Properties predicted by machine learning for possibly hypothetical materials (not calculations):

[ML-HSE06] intermetallic DyPdBi in No. 216, substitutional Sn impurity at the Bi site (remark: further charges may be stable; 4f levels left out): transition level above valence band (0/-1) = 0.0 eV
[ML-r²SCAN+rVV10 with HSE06 band edges] Ba2GeSb4S10 in No. 135, substitutional N impurity at the Sb site (remark: further charges may be stable): transition level above valence band (0/-1) = 1.1 eV
[ML-r²SCAN with HSE06 band edges] ZnGeP2 in No. 122, substitutional Al impurity at the Ge site (remark: further charges may be stable): transition level above valence band (0/-1) = 0.0 eV
[ML-HSE06] potassium hafnium telluride (K2HfTe3) in No. 12, substitutional Ti impurity at the Hf site (remark: further charges may be stable): transition level above valence band (0/-1) = 1.0 eV
[ML-r²SCAN with HSE06 band edges] Mg3SrSiN4 in No. 88, substitutional Li impurity at the Mg site (remark: further charges may be stable): transition level above valence band (0/-1) = 0.7 eV
[ML-HSE06] cesium magnesium aluminum sulfide (CsMgAlS3) in No. 20, substitutional As impurity at the S site (remark: further charges may be stable): transition level above valence band (0/-1) = 2.0 eV
[ML-r²SCAN+rVV10 with HSE06 band edges] cadmium zinc iodide (CdZnI4) in No. 218, substitutional Se impurity at the I site (remark: further charges may be stable): transition level above valence band (0/-1) = 1.3 eV
[ML-HSE06] Ca2Al2Hf2O9 in Pbcn, Li on Ca's site (remark: further charges may be stable): transition level above valence band (0/-1) = 0.9 eV
[ML-r²SCAN+rVV10 with HSE06 band edges] Nd3Li3Se2S4 in No. 6, Li monovacancy (remark: further charges may be stable; 4f levels left out): transition level above valence band (0/-1) = 0.3 eV
[ML-DD-RSH-CAM] lutetium tungsten oxide (Lu6WO12) in No. 148, interstitial H (remark: further charges may be stable): transition level above valence band (0/-1) = 4.9 eV
[ML-r²SCAN with HSE06 band edges] Ca3BiN in Pm-3m, C on N's site (remark: further charges may be stable): transition level above valence band (0/-1) = 0.5 eV
[ML-HSE06] DyBi2S4Br in P4/mmm, Sn on Bi's site (remark: further charges may be stable; 4f levels left out): transition level above valence band (0/-1) = 0.9 eV
[ML-r²SCAN+rVV10 with HSE06 band edges] Cu2GeS3 in Fdd2, Ge vacancy (remark: further charges may be stable): transition level above valence band (0/-1) = 0.3 eV
[ML-r²SCAN+rVV10 with HSE06 band edges] Mg2Hg2Te3Se in C2, Al on Mg's site (remark: further charges may be stable): transition level above valence band (0/-1) = 1.6 eV
[ML-DD-RSH-CAM] indium gallium phosphide (InGa3P4) in No. 215, substitutional La impurity at the In site (remark: further charges may be stable): transition level above valence band (0/-1) = 2.2 eV
[ML-r²SCAN with HSE06 band edges] MgSiO3 in No. 62, Mg monovacancy (remark: further charges may be stable): transition level above valence band (0/-1) = 1.2 eV
[ML-HSE06] magnesium zinc selenide (MgZnSe2) in No. 160, Mg monovacancy (remark: further charges may be stable): transition level above valence band (0/-1) = 1.0 eV
[ML-HSE06] copper magnesium scandium oxide (CuMg2ScO4) in No. 40, substitutional N impurity at the O site (remark: further charges may be stable): transition level above valence band (0/-1) = 0.8 eV
[ML-r²SCAN with HSE06 band edges] In3AlSi4Se14 in No. 2, Si self-interstitial (remark: further charges may be stable): transition level above valence band (0/-1) = 1.8 eV
[ML-DD-RSH-CAM] yttrium chloride (YCl3) in No. 204, Cl monovacancy (remark: further charges may be stable): transition level above valence band (0/-1) = 7.0 eV
[ML-r²SCAN with HSE06 band edges] walstromite (Ca2BaSi3O9), substitutional K impurity at the Ba site (remark: further charges may be stable): transition level above valence band (0/-1) = 1.6 eV
[ML-HSE06] LaPS4 in No. 142, substitutional N impurity at the S site (remark: further charges may be stable): transition level above valence band (0/-1) = 0.9 eV
[ML-HSE06] magnesium cadmium telluride (Mg3CdTe4) in No. 115, Te monovacancy (remark: further charges may be stable): transition level above valence band (0/-1) = 2.5 eV
[ML-DD-RSH-CAM] Ni8LaNaS2O15 in No. 26, Na monovacancy (remark: further charges may be stable): transition level above valence band (0/-1) = 1.2 eV